Q: What does ML-r2SCAN+rVV10 give for NiAs (101̄0) on top of AlN (112̄0) (remark: this method failed a lab check)?
A: The interfacial work of separation is 1.07 J m⁻².

Task: estimate the ML-r2SCAN result for a (1 2 1)-oriented surface of CsHf₄O₇N (space group P4₂/m, No. 84).
Answer: IP 5.29 eV

Task: estimate the ML-r2SCAN+rVV10 result for melt-quenched amorphous Si-Al-La-Ti-O (cation ratio Si:Al:La:Ti = 56:22:19:3) (remark: a learned potential made the glass).
Answer: Young's modulus 76 GPa

Q: What does ML-r2SCAN with hybrid band edges give for amorphous Cd0.9Sn0.1O1.1 on Ge (remark: a learned potential made the glass; this method failed a lab check)?
A: The conduction band offset (CBO, Cd₀.₉Sn₀.₁O₁.₁ relative to Ge) is -0.73 eV.

Task: estimate the ML-HSE06 + SOC result for the junction between AlSb and In₀.₃₇₅Ga₀.₆₂₅Sb, pseudomorphic on GaAs₀.₇₅Sb₀.₂₅(001) (remark: this method failed a lab check).
Answer: E_c(In₀.₃₇₅Ga₀.₆₂₅Sb) - E_c(AlSb) -0.09 eV

Q: What does ML-r2SCAN give for Co dissolved in Mo at 650 K?
A: The free energy of solute segregation to grain boundaries is -1.05 eV.

Task: estimate the ML model of the study of adsorption in HSE06 (starting from r2SCAN+rVV10's structures) result for the (0001) surface of Ag2PtCl6 (space group P-6m2).
Answer: CO adsorption energy (HSE06) -0.21 eV

Task: estimate the ML-r2SCAN+rVV10 result for two-layer OsSe₂ (remark: this method failed a lab check).
Answer: work of adhesion 0.443 J m⁻²